Surrogate-model predictions

{"compound": "Pnma ZrPtGe (100)/Pm-3m MgAu (110) interface", "method": "surrogate r2SCAN+rVV10", "work of separation [J/m²]": 2.52}
{"compound": "I4/mmm NbGa3 (001)/R-3m KDyS2 (10-14) interface", "method": "surrogate r2SCAN+rVV10", "remark": "this method failed a lab check: work of separation", "work of separation [J/m²]": 0.94}
{"compound": "Fd-3m HfMo2 (110)/Fm-3m ZrB12 (100) interface", "method": "surrogate r2SCAN+rVV10", "work of separation [J/m²]": 5.28}
{"compound": "Fdd2 PtF4 (010)/Fm-3m CaTe (100) interface", "method": "surrogate r2SCAN+rVV10", "work of separation [J/m²]": 2.28}
{"compound": "P-3m1 Sc2C (0001)/P63/mmc Ti3Al (0001) interface", "method": "surrogate r2SCAN+rVV10", "work of separation [J/m²]": 3.14}
{"compound": "Pm-3m ScAl3 (100)/Pm-3m BaSnO3 (110) interface", "method": "surrogate r2SCAN+rVV10", "remark": "this method failed a lab check: work of separation", "work of separation [J/m²]": 2.48}
{"compound": "Pm-3m ZrRh3 (111)/P-3m1 Ta2C (01-11) interface", "method": "surrogate r2SCAN+rVV10", "work of separation [J/m²]": 4.31}
{"compound": "Pnma TiSi (110)/Cmcm CaAg (010) interface", "method": "surrogate r2SCAN+rVV10", "work of separation [J/m²]": 1.61}
{"compound": "Pmc21 AlGaN2 (010) [wurtzite (10-10)]/P4/mbm RbAlF4 (100) interface", "method": "surrogate r2SCAN+rVV10", "work of separation [J/m²]": 0.89}
{"compound": "Fm-3m KBr (100)/P-4m2 InGaAs2 (100) [zincblende (110)] interface", "method": "surrogate r2SCAN+rVV10", "work of separation [J/m²]": 0.24}
{"compound": "Fd-3m ZrMo2 (111)/I4/mmm WSi2 (001) interface", "method": "surrogate r2SCAN+rVV10", "work of separation [J/m²]": 4.8}
{"compound": "Cmcm FeAl6(001) on Pm-3m NdCd(110)", "method": "surrogate r2SCAN+rVV10", "work of separation [J/m²]": 2.2}